Machine-learning estimates for known or invented materials.

monoclinic Y2C2Se (space group C2/c, no. 15) by ML-r2SCAN, quasi-harmonic to first order → r2SCAN-calculated average linear thermal expansivity at T = 300 K 9.9 ppm/°C
orthorhombic BeTm2O4 (space group Pnma, no. 62) by ML-r2SCAN meta-GGA (remark: without LO-TO splitting) → highest Γ-point phonon frequency 983 cm⁻¹
orthorhombic YO3 (space group Cmcm, no. 63) by ML-r2SCAN meta-GGA → resistivity ρ at 300 K 54 μΩ cm
cubic W (tungsten) (space group Im-3m, no. 229), dilute Bi solute by ML-r2SCAN meta-GGA → solution energy relative to the elemental solute 3.99 eV
orthorhombic CuBaSb (space group Pnma, no. 62), substitutional K impurity at the Ba site by ML-HSE06 hybrid DFT (remark: further charges may be stable) → transition level ε(-1/0) measured from the VBM 0.01 eV
ErPt2/silicon(110) interface by ML-r2SCAN meta-GGA → interfacial energy per unit area (γ_int) -0.01 J m⁻²
orthorhombic Be12Te10Se3 (space group Pmm2, no. 25) by ML-r2SCAN+rVV10 → average LTC at 300 K excluding isotope scattering, from r2SCAN Boltzmann transport calculations 37 W/m-K
cubic zinc sulfide (110) on a hexagonal indium nitride (10-10) substrate by ML-r2SCAN+rVV10 (remark: this method failed a lab check) → work per unit area to separate the interface into two free surfaces 0.96 J m⁻²
triclinic Sn15CoTe16 (space group P1, no. 1) by ML-r2SCAN+rVV10 → E_f -0.20 eV per atom
tetragonal Hf2PtO6 (space group P42/mnm, no. 136) by ML-r2SCAN meta-GGA → electronic part of the relative permittivity at the r²SCAN level 5.47
tetragonal Bi2Fe4Ti3Sb2(101) slab (space group I-42m, no. 121), from the bulk band edges by ML-HSE06 hybrid DFT → VBM depth below vacuum 4.42 eV
NaHg2GaPo4 (space group I-42m) by ML-HSE06 hybrid DFT → predicted band-gap energy 0.00 eV